Estimated by a model fitted to DFT

Formula & Space group & Case & Theory & Remark & Result \\
\hline
diamond cubic Si & Fd-3m & complex of an Au atom occupying a Si site and an extra, interstitial Cl atom & ML-predicted HSE06 & shallow levels aren't counted & position of the +1/0 level above the VBM 0.28 eV \\
zinc-blende GaAs & - & Ca_Ga-Li_Ga complex & ML-HSE06 & shallow levels aren't counted & position of the -2/-3 level above the VBM 0.8 eV \\
rock-salt MgO & - & B on Mg's site next to Y on Mg's site & ML-HSE06 & shallow levels aren't counted & transition level above valence band (-1/-2) 6.39 eV \\
beta-Ga2O3 & C2/m & C on O's site next to interstitial Cu & ML-HSE06 & shallow levels aren't counted & ε(+3/+2) − E_V 1.9 eV \\
hafnon, HfSiO4 & - & titanium at a silicon site paired with a tungsten atom occupying a hafnium site & ML-estimated HSE06 & shallow levels aren't counted & position of the -3/-4 level above the VBM 6.75 eV \\
zinc-blende ZnSe & - & Cl on Se's site next to W on Zn's site & estimated HSE06 & shallow levels aren't counted & transition level above valence band (+1/0) 1.85 eV \\
4H-SiC & - & substitutional zinc on the carbon sublattice paired with a beryllium atom at an interstitial site & ML-HSE06 & shallow levels aren't counted & (+1/0) level measured from the valence band maximum 0.78 eV \\
monoclinic HfO2 & P21/c & Co_i interstitial paired with a Ni atom at an interstitial site & ML-estimated HSE06 & shallow levels aren't counted & transition level above valence band (+1/0) 4.1 eV \\
ceria (CeO2) & Fm-3m & nearest-neighbor pair of an extra, interstitial Mn atom and Mg in place of one Ce atom & surrogate HSE06 & shallow levels aren't counted & ε(+4/+3) above the valence band maximum 0.83 eV \\
monoclinic ZrO2 & P21/c & P in place of one O atom paired with Ti in place of one Zr atom & surrogate HSE06 & shallow levels aren't counted & thermodynamic +5/+3 level above the valence band 2.11 eV \\
sinoite (Si2N2O) & - & nearest-neighbour configuration of the Be-on-Si substitution and F substituting for N & ML-HSE06 & shallow levels aren't counted & transition level above valence band (+1/0) 0.6 eV \\
rhombohedral LaAlO3 & - & complex of P substituting for La and an Al_i interstitial & ML-HSE06 & shallow levels aren't counted & (0/-1) level measured from the valence band maximum 4.15 eV \\
α-quartz SiO2 & P3221 & As on O's site next to Ga on O's site & surrogate HSE06 & shallow levels aren't counted & transition level above valence band (+1/0) 3.23 eV \\
molybdenite (MoS2) & P63/mmc & interstitial Cl immediately neighbouring the Be_i defect & surrogate HSE06 & shallow levels aren't counted & +3/+2 ionization level above the VBM 0.1 eV \\
diamond-cubic Ge & Fd-3m & interstitial N directly beside the K interstitial & ML-predicted HSE06 & shallow levels aren't counted & position of the +1/0 level above the VBM 0.16 eV \\
cubic Sc2O3 & Ia-3 & nearest-neighbor pair of Ti on the Sc site and Mg substituting for Sc & ML-HSE06 & shallow levels aren't counted & transition level for 0/-1 relative to the VBM 4.29 eV \\
fluorite CaF2 & - & C on F's site next to S on F's site & ML-estimated HSE06 & shallow levels aren't counted & E(+2/+1) − E_VBM 4.74 eV \\
α-aluminium oxide & - & Si incorporated on the Al sublattice neighboring vanadium in an interstitial position & ML-DFT-HSE06 & shallow levels aren't counted & (+/2+) thermodynamic transition level above the valence band edge 5.51 eV \\
crystalline InGaZnO4, with Ga and Zn ordered in rows & - & Li at a site normally held by Ga directly beside one Ca atom in place of a host Zn atom & surrogate HSE06 & shallow levels aren't counted & transition level above valence band (-1/-2) 1.24 eV \\
diamond & - & Ga_C-Mg_C pair & estimated HSE06 & shallow levels aren't counted & ε(+1/0) above the valence band maximum 1.11 eV \\
rutile TiO2 & - & Re_Ti-W_Ti complex & ML-predicted HSE06 & shallow levels aren't counted & ε(0/-1) − E_V 3.22 eV \\
wurtzite GaN & - & nearest-neighbour configuration of the S-on-N substitution and the Na_Ga substitutional defect & ML-predicted HSE06 & shallow levels aren't counted & ε(0/-1) − E_V 0.76 eV \\
wurtzite AlN & P63mc & Mn at an interstitial site with the Fe_Al substitutional defect as its nearest neighbour & ML-HSE06 & shallow levels aren't counted & thermodynamic +1/0 level above the valence band 2.83 eV \\
zinc-blende SiGe & - & In on the Ge sublattice and substitutional Fe on the Ge site on neighbouring sites, an ordered alloy & estimated HSE06 & shallow levels aren't counted & energy of the 0/-1 transition above the valence band top 0.46 eV \\